formula; functional; work per unit area to rigidly separate the interface [J/m2]
V(110) contact to SnSe monolayer; ML-r2SCAN+rVV10; 4.4
NiSi2(111) contact to WSe2 monolayer; ML-r2SCAN+rVV10; 0.4
Zn(10-10) contact to PtS2 monolayer; ML-r2SCAN+rVV10; 0.5
AuAl2(111) contact to GaTe monolayer; ML-r2SCAN+rVV10; 0.4